Properties predicted by machine learning for real and hypothetical materials.

We ran ML-r2SCAN with HSE06 band edges on the MoNi3/diamond(110) interface (remark: this method failed a lab check) and found that its Schottky barrier Φn is 4.3 eV.
We ran an ML model of the study of a defect (r2SCAN+rVV10, against HSE06's band edges) on a vacancy on the sodium sublattice in BeGaNaTe3 (Cc) (remark: further charges may be stable) and found that its defect formation enthalpy at mid-gap EF under the growth conditions most favourable to the defect is 0.0 eV.